Machine-learning estimates, not calculations

compound  functional  remark  interface separation energy [J/m^2]
tetragonal TiAl3(101) on a monoclinic SrBi2O4(100) substrate  ML-r²SCAN+rVV10  this method failed a lab check: work of separation  1.05
Pnma CoB(210) on Pm-3m LaZn(110)  ML-r²SCAN+rVV10  -  3.25
A15 Nb3Te(100) on a tetragonal TiGa3(001) substrate  ML-r²SCAN+rVV10  -  3.31
cubic ZrRh3(111) on a PbFCl-type NdSF(001) substrate  ML-r²SCAN+rVV10  this method failed a lab check: work of separation  2.03
rhombohedral Bi4Se3(0001) on a cubic TaC(100) substrate  ML-r²SCAN+rVV10  -  0.78
α-Mg3Sb2(10-11) on an orthorhombic Rh2S3(100) substrate  ML-r²SCAN+rVV10  -  1.15
rutile IrO2(100) on a tetragonal Th2N2Te(103) substrate  ML-r²SCAN+rVV10  this method failed a lab check: work of separation  2.58
Pm-3m TiRu(111) on I4/mmm In(101)  ML-r²SCAN+rVV10  -  3.35
cubic TiW(111) [bcc (111)] on a cubic AlAs(110) substrate  ML-r²SCAN+rVV10  this method failed a lab check: work of separation  3.23
orthorhombic Ru2Si(001) on a hexagonal PtSn(10-11) substrate  ML-r²SCAN+rVV10  -  3.24
hexagonal Zn(0001) on an orthorhombic BaCO3(100) substrate  ML-r²SCAN+rVV10  this method failed a lab check: work of separation  0.47
orthorhombic YCuS2(001) on a β-ZrMo2O8(20-1) substrate  ML-r²SCAN+rVV10  -  0.39